Nb₃Pt(100) (Pm3̄n)/Cu₃VS₄(110) (P4̄3m) interface by ML-r2SCAN+rVV10 with HSE06 band edges (remark: this method failed a lab check) → barrier height ΦBn 0.67 eV
Nb₃Si₂(110) (P4/mbm)/ZnTe(110) (F4̄3m) interface by ML-r2SCAN+rVV10 with HSE06 band edges (remark: this method failed a lab check) → barrier height ΦBn 0.90 eV
P42/mnm TaO2(110) on Fm-3m SrS(100) by ML-r2SCAN+rVV10 with HSE06 band edges (remark: this method failed a lab check) → barrier height ΦBn 0.94 eV
Sr(101̄0) (P6₃/mmc)/BaWO₄(112) (I4₁/a) interface, fit 3 by ML-r2SCAN+rVV10 with HSE06 band edges (remark: this method failed a lab check) → barrier height ΦBn 0.58 eV
PrCd(111) (Pm3̄m)/AuBr(001) (P4₂/ncm) interface by ML-r2SCAN+rVV10 with HSE06 band edges (remark: this method failed a lab check; 4f levels left out) → barrier height ΦBn 1.47 eV
Re(0001) (P6₃/mmc)/XeF₃(101̄) (P2₁/c) interface by ML-r2SCAN+rVV10 with HSE06 band edges (remark: this method failed a lab check) → barrier height ΦBn 1.92 eV
ScNi₂(111) (Fd3̄m)/Cu₂ZnSnSe₄(100) (I4̄) interface by ML-r2SCAN+rVV10 with HSE06 band edges (remark: this method failed a lab check) → barrier height ΦBn 0.07 eV
Ni(100) (Fm3̄m)/As₂Te₃(001) (C2/m) interface by ML-r2SCAN+rVV10 with HSE06 band edges (remark: this method failed a lab check) → barrier height ΦBn 0.08 eV
LaPt₂(110) (Fd3̄m)/AlInAs₂(100) (P4̄m2) [zincblende (110)] interface by ML-r2SCAN+rVV10 with HSE06 band edges (remark: this method failed a lab check) → barrier height ΦBn 0.66 eV
WP₂(010) (Cmc2₁)/HfS₃(001) (P2₁/m) interface by ML-r2SCAN+rVV10 with HSE06 band edges (remark: this method failed a lab check) → barrier height ΦBn 0.37 eV
Fm-3m La(111) on Pa-3 MgSe2(100) by ML-r2SCAN+rVV10 with HSE06 band edges (remark: this method failed a lab check) → barrier height ΦBn 0.86 eV
NbPd₃(112) (I4/mmm)/TlSbTe₂(112̄0) (R3̄m) interface by ML-r2SCAN+rVV10 with HSE06 band edges (remark: this method failed a lab check) → barrier height ΦBn -0.08 eV
HoTl(110) (Pm3̄m)/Bi₂Al₄O₉(001) (Pbam) interface by ML-r2SCAN+rVV10 with HSE06 band edges (remark: this method failed a lab check; 4f levels left out) → barrier height ΦBn 0.78 eV
NiSb(0001) (P6₃/mmc)/RbAu(110) (Pm3̄m) interface by ML-r2SCAN+rVV10 with HSE06 band edges (remark: this method failed a lab check) → barrier height ΦBn -0.08 eV
Al(111) (Fm3̄m)/SrAgP(101̄2) (P6₃/mmc) interface by ML-r2SCAN+rVV10 with HSE06 band edges (remark: this method failed a lab check) → barrier height ΦBn 0.75 eV
ZrB₂(101̄1) (P6/mmm)/MoO₃(100) (Pnma) interface by ML-r2SCAN+rVV10 with HSE06 band edges (remark: this method failed a lab check) → barrier height ΦBn 0.27 eV
Fm-3m CoSi2(111) on P-6m2 InSe(0001), fit 2 by ML-r2SCAN+rVV10 with HSE06 band edges (remark: this method failed a lab check) → barrier height ΦBn 0.30 eV
V₂AlC(0001) (P6₃/mmc)/La₂O₃(011̄1) (P3̄m1) interface, fit 3 by ML-r2SCAN+rVV10 with HSE06 band edges (remark: this method failed a lab check) → barrier height ΦBn 1.05 eV
MoSi₂(001) (I4/mmm)/LiTaO₃(112̄0) (R3c) interface by ML-r2SCAN+rVV10 with HSE06 band edges (remark: this method failed a lab check) → barrier height ΦBn 0.83 eV
TaB₂(101̄1) (P6/mmm)/ZnSe(110) (F4̄3m) interface by ML-r2SCAN+rVV10 with HSE06 band edges (remark: this method failed a lab check) → barrier height ΦBn 0.63 eV
R-3m LiPb(11-20) on Pnma GeSe(001), fit 3 by ML-r2SCAN+rVV10 with HSE06 band edges (remark: this method failed a lab check) → barrier height ΦBn 0.77 eV
Ta₂C(0001) (P3̄m1)/Bi₂Te₃(0001) (R3̄m) interface by ML-r2SCAN+rVV10 with HSE06 band edges (remark: this method failed a lab check) → barrier height ΦBn -0.72 eV
I4/mcm Mo5Si3(100) on P63/mmc InS(0001) by ML-r2SCAN+rVV10 with HSE06 band edges (remark: this method failed a lab check) → barrier height ΦBn 0.52 eV
C(0001) (P6₃/mmc)/Ba₂ZrO₄(001) (I4/mmm) interface by ML-r2SCAN+rVV10 with HSE06 band edges (remark: this method failed a lab check) → barrier height ΦBn 3.74 eV